Estimates from a network trained on simulations for real and hypothetical materials.

Crystal  Theory  Work of separation without relaxation [J m⁻²]
monolayer phosphorene on a Co(0001) electrode  ML-r²SCAN+rVV10  3.27
monolayer ZrS2 on a TiSe2 electrode  ML-r²SCAN+rVV10  0.26